Rough figures, taken from calculations and perturbed at random.

What does approximate DFT-r2SCAN give for the (0/-) acceptor level above the valence band of the ($\mathrm{Ca_{Ga}}$–$\mathrm{Sc_{Ga}}$) defect complex in gallium nitride (GaN)? about 0.3 eV.
What does approximate DFT-r2SCAN give for the interfacial segregation energy (Ge bulk reference) of O_i at the GaAs/Ge(110) heterointerface (at a coverage of 1.46 × 10¹⁴ atoms cm⁻²)? -0.29 eV.
For the ($\mathrm{Si_{Al}}$–$\mathrm{Zr_{Al}}$) defect complex in corundum (alumina), approximate DFT-HSE06 gives the metastable (+/0) donor level above the valence band as about 5.1 eV.
Turning to sulfur sitting on arsenic or phosphorus sites where the In$_{0.5}$Al$_{0.5}$As layer meets the underlying InP(001) (at a coverage of 0.72 × 10¹⁴ atoms cm⁻²), the approximate DFT-r2SCAN energy to transfer the dopant from the InP interior to the interface amounts to about -0.01 eV.
The table lists the approximate DFT-r2SCAN energy of the highest saddle point for an impurity jump for $\mathrm{V_{Ti}}$-mediated $\mathrm{Ag_{Ti}}$ diffusion in titanium nitride (TiN) as 0.9 eV.
The approximate DFT-HSE06 data give the metastable (-/2-) double acceptor level below the conduction band for the ($\mathrm{B_{Be}}$–$\mathrm{Li_{Be}}$) defect complex in wurtzite beryllium oxide (P6$_3$mc, hexagonal) as about 2.20 eV.
Approximate HSE06 (VASP, unrelaxed, k points: 2) predicts the segregation energy relative to the bulk for B for Si in plane 3 (site 2, with 4 Si as neighbours) at a contact of amorphous Ti0.50Si0.50 on Si, sample 22 to be about -0.44 eV.
Here the migration barrier ΔE$_m$ in all three dimensions (upper limit) for interstitial F ($\mathrm{F_{i}}$) diffusion in β-gallium oxide (q = +1) (remark: The lowest form's or the saddle's largest moves, in the smaller cell and then in HSE06, add up to over 0.8 Å, so HSE06's value is less sure; At the highest saddle the closed shell isn't the lowest electronic state) is given by approximate DFT-r2SCAN as 2.37 eV.
With the approximate DFT-r2SCAN functional, the metastable (+/0) donor level above the valence band for the ($\mathrm{Al_{Y}}$–$\mathrm{O_{i}}$) defect complex in cubic yttrium oxide works out to 0.5 eV.
With exchange and correlation described by approximate r²SCAN+rVV10 with HSE06 band edges, the p-SBH for C2/m TaAs2(10-1) on I41/a BaAu2O4(112) (remark: this method failed a lab check: a barrier's change between two metals on one substrate) is about 1.3 eV.
Modelling PdS2 on HfS2 with approximate r²SCAN+rVV10 with HSE06 band edges, one finds that the conduction band offset of PdS$_2$ with respect to HfS$_2$ is about 0.83 eV.
Method: approximate DFT-HSE06; property: E$_{mig}$ along [0 0 1]; structure: $\mathrm{V_{Zr}}$-mediated $\mathrm{Sc_{Zr}}$ diffusion in monoclinic zirconia (q = -5) (remark: The guest and the vacancy have formal charges of one sign, so they may repel, and be kept together only by the definition); value: about 2.52 eV.
System: Mg_Ge or Mg_Si at the Si$_{0.5}$Ge$_{0.5}$/Si(111) interface (at a coverage of 1.95 × 10¹⁴ atoms cm⁻²) (remark: the alloy is an ordered stand-in); functional: approximate DFT-r2SCAN; energy to transfer the dopant from the Si$_{0.5}$Ge$_{0.5}$ interior to the interface: about 0.1 eV.
The approximate r²SCAN+rVV10 with HSE06 band edges functional places the conduction band offset of HfSeS with respect to WTeSe for HfSeS on WTeSe at -0.45 eV.
Note that the approximate DFT-r2SCAN energy change on moving the impurity from the main interface site to the Ga site in the bulk of GaN for iron sitting on gallium or indium sites where the In$_{0.25}$Ga$_{0.75}$N layer meets the underlying GaN(0001) (at a coverage of 2.85 × 10¹⁴ atoms cm⁻²) (remark: a nearly equal site gives another shift) is about 0.06 eV.
The binding energy (> 0 is attractive) for $\mathrm{Y_{Al}}^{0}$ + $\mathrm{V_{O}}^{0}$ ⇌ ($\mathrm{Y_{Al}}$-$\mathrm{V_{O}}$)$^{0}$ for the ($\mathrm{Y_{Al}}$–$\mathrm{V_{O}}$) defect complex in α-alumina, according to approximate DFT-r2SCAN, is 0.80 eV.
Method: approximate DFT-r2SCAN; property: binding energy (> 0 is attractive) for $\mathrm{Si_{Ga}}^{+}$ + $\mathrm{Si_{Ga}}^{+}$ ⇌ ($\mathrm{Si_{Ga}}$-$\mathrm{Si_{Ga}}$)$^{2+}$; structure: Si on Ga's site next to Si on Ga's site in zinc-blende GaAs (F-43m); value: -0.1 eV.
